Estimates, from a fitted model

For each compound: ML-estimated volume per atom [Å³]; ML-estimated Young's modulus [gigapascals]
potassium praseodymium bismuth antimonide (K6Pr2Bi4Sb) = 39 27.3
Gd7FeI12 = 37 28.0
V-Al compound VAl2 = 14.7 199
NiFe1.77Al0.23O4 (space group Fd-3m) = 10.2 184
YZrGe = 23 129
Tm-Al-Ir compound TmAl7Ir3 = 16.0 204
HgB5NH3I2Cl2 = 19.7 14.5
MoP3PtO11 = 13.5 67
Ba4H4MnAl2S6 = 22 57
Sr7Y3VOs3O21 = 13.5 163
Ga3Sb2H14O15F3 = 9.1 64
Sr2LuSbO6 = 13.7 194
Sn2Sb3FO6 = 16.5 70
PtAsSe = 18.7 128
NaAsH6C3O7 = 10.5 27.3
rubidium iron titanium oxide (Rb0.4Fe1.66Ti7.6O16) = 11.3 183